# Learned estimates of DFT results for real and hypothetical materials (not calculations)

B in Ru at 700 K | ML-DFT (r2SCAN) | free energy of segregation to grain boundaries: -1.63 eV
orthorhombic Cs3CuCl5 (Ibam) | ML-r²SCAN+rVV10 (remark: without LO-TO splitting) | highest zone-center phonon: 290 cm⁻¹
monoclinic copper nitrate (P21/c) | ML-r²SCAN+U | formation energy: -0.48 eV per atom
cubic Mg2Si(110)/cubic ThO2(111) heterointerface | ML-r²SCAN+rVV10 with HSE06 band edges | valence offset (film less substrate): 4.14 eV
HgxZn1−xTe (x = 0.4375)–MgSe1−xTex (x = 0.875) heterointerface grown on Zn0.5Cd0.5Te(001) | ML-HSE06 + SOC (remark: this method failed a lab check) | electron barrier from the first layer into the second: 1.13 eV
face-centered cubic Au(110) deposited on orthorhombic K2PtS2(001), fit 3 | ML-r²SCAN+rVV10 (remark: this method failed a lab check) | work of separation: 0.72 J/m²
a-HfSiO4 covered by crystalline TaZr | ML-DFT (r2SCAN) (remark: a learned potential made the glass; this method failed a lab check) | effective work function: 3.98 eV
monoclinic Li3Mg2SbO6 (C2/m) | ML-DFT (r2SCAN) | electronic permittivity: 3.11
hexagonal S2O5 (P63/m) | ML-r²SCAN and r²SCAN+rVV10 | electronic permittivity: 2.59
monoclinic titanium trisulfide (P21/m), P at the S position | ML-DD-RSH-CAM (remark: further charges may be stable) | transition level above valence band (+1/0): 0.33 eV
trigonal Li2MnTe2 (P-3m1), Ti at the Li position, in the growth that favours it most | ML-r²SCAN with HSE06 band edges (remark: further charges may be stable) | formation energy with Fermi level in mid gap: 1.30 eV
BaCaY8H12O14 (P21) | ML-r²SCAN+rVV10 (remark: without LO-TO splitting) | highest zone-center phonon: 3034 cm⁻¹
orthorhombic Sr3Al2ZnGe2Se10 (Ima2) | ML-r²SCANh | electronic permittivity: 5.84
rhombohedral MgCuCoF6 (R-3) | ML-r²SCAN+U and HSE06 | static dielectric constant: 6.09
La2Mn2Co15 (R-3m), (10-17) surface | ML-DFT (r2SCAN) | surface energy: 1.82 J/m²
trigonal Zr4Ge2CN(01-11) (P-3m1) | ML-RPBE | adsorption energy of OH by RPBE: -1.53 eV
monoclinic NaErO2 (C2/c), La at the Er position | ML-r²SCAN with HSE06 band edges (remark: further charges may be stable; 4f levels left out) | transition level above valence band (0/-1): 5.95 eV
monoclinic AlFe3Bi2O9 (C2) | ML-r²SCAN+U (remark: without LO-TO splitting) | highest zone-center phonon: 772 cm⁻¹
orthorhombic Cu3Te12Ru2Rh (Pmn21) | ML-DFT (PBEsol) | bulk modulus: 85 GPa
cubic Li2ZnBi(210) (Fm-3m) | ML-DFT (r2SCAN) | surface energy: 0.41 J/m²
WRh3/Si(111) stack, with interfacial Te | ML-r²SCAN with HSE06 band edges (remark: this method failed a lab check) | electron barrier: 0.46 eV
Ni2PdSi2 (P4/mbm), (310) surface | ML-DFT (r2SCAN) | surface energy: 1.58 J/m²
ScAu/c-BN(001) stack | ML-r²SCAN with HSE06 band edges (remark: this method failed a lab check) | electron barrier: 3.22 eV
CaV2O6 (C2/m), Pr on Ca's site | ML-hybrid DFT (HSE06) (remark: further charges may be stable; 4f levels left out) | transition level above valence band (+1/0): 3.46 eV